{"compound": "Ba2HfMoO6", "space_group": "Fm-3m", "method": "ML-PBEsol", "mean atomic volume [Å3/atom]": 13.7}
{"compound": "Ag4BeMg2S9Si2", "space_group": "P21", "method": "ML-DD-r²SCANH with spin-orbit coupling", "excess of the smallest direct bandgap over the fundamental bandgap at the DD-r2SCANH level [eV]": 0.063}
{"compound": "CaNpO4", "space_group": "Cmmm", "method": "ML-r²SCAN shifted to the HSE06 gap", "direct optical absorption onset E_onset at 10 μm⁻¹ [eV]": 4.27}
{"compound": "MgSc3Sn6", "space_group": "Immm", "method": "ML-r2SCAN", "absorptance averaged over the solar spectrum in the opaque limit [%]": 35.9}
{"compound": "Ag2GeS4Sr", "space_group": "I222", "method": "ML-r²SCAN+rVV10 and r²SCAN", "max. thickness-mode k² [%]": 0.10}
{"compound": "Ce3LaN4", "space_group": "Cmmm", "method": "ML-r2SCAN", "bandwidth of hyperbolic dispersion [eV]": 0.000}
{"compound": "Cu2MgSiTe4", "space_group": "I-42m", "system": "phosphorus incorporated on the silicon sublattice (P_Si), in the growth that favours it most", "method": "ML-r²SCAN+rVV10 with HSE06 band edges", "remark": "further charges may be stable", "E_form at the VBM (q = +1) [eV]": 1.14}
{"compound": "Ba2Ir3Pb5", "space_group": "Ibam", "method": "ML-r2SCAN", "μ_0M_s [T]": 0.018}